Approximate values: calculated results with some random noise added.

The approximate r2SCAN functional places the Arrhenius activation energy for diffusion for diffusion of the Al_Ni-V_Ni complex in nickel (Fm-3m, no. 225, fcc) at 2.43 eV.
Within the approximate r2SCAN approximation, the Arrhenius activation energy for diffusion for Ru migration by the vacancy mechanism in Rh (Fm-3m, fcc, on Rh's site, paired with a vacancy of Rh) takes the value about 3.52 eV.
This section concerns diffusion of the Ga_Ni-V_Ni complex in nickel (Fm-3m, no. 225, fcc), whose Arrhenius activation energy for diffusion in approximate r2SCAN is 3.09 eV.
The approximate r2SCAN number for the Arrhenius activation energy for diffusion of diffusion of the Si_Co-V_Co complex in cobalt metal (P63/mmc, no. 194, hcp) is about 2.71 eV.
When diffusion of the Pt_Ru-V_Ru complex in elemental ruthenium (P63/mmc, no. 194, hcp) is treated with approximate r2SCAN, the Arrhenius activation energy for diffusion is about 4.82 eV.
The approximate r2SCAN functional places the Arrhenius activation energy for diffusion for diffusion of the Zn_Ru-V_Ru complex in elemental ruthenium (P63/mmc, no. 194, hcp) at about 4.72 eV.
For diffusion of the Ru_Ti-V_Ti complex in titanium (P63/mmc, no. 194, hcp), approximate r2SCAN gives the Arrhenius activation energy for diffusion as about 2.30 eV.
In approximate r2SCAN, the Arrhenius activation energy for diffusion associated with diffusion of the Nb_Ni-V_Ni complex in nickel (Fm-3m, no. 225, fcc) is about 2.79 eV.
For the Arrhenius activation energy for diffusion of diffusion of the Mg_Cu-V_Cu complex in copper (Fm-3m, no. 225, fcc), approximate r2SCAN yields 2.0 eV.
For diffusion of the Pt_Cu-V_Cu complex in copper (Fm-3m, no. 225, fcc), approximate r2SCAN gives the Arrhenius activation energy for diffusion as 2.3 eV.
We report the approximate r2SCAN Arrhenius activation energy for diffusion for diffusion of the In_W-V_W complex in wolfram (Im-3m, no. 229, bcc) as 5.33 eV.
Entry for vacancy-mediated vanadium diffusion on the platinum sublattice in platinum (Fm-3m, no. 225, fcc) (remark: In r2SCAN the guest polarises the host, so that the supercell has 14 Bohr magnetons at the lowest form, and 4 at the saddle): approximate r2SCAN Arrhenius activation energy for diffusion = about 1.6 eV.
Q: What is the approximate r2SCAN Arrhenius activation energy for diffusion for Ag migration by the vacancy mechanism in Pt (Fm-3m, fcc, on Pt's site, paired with a vacancy of Pt)? A: about 2.0 eV.
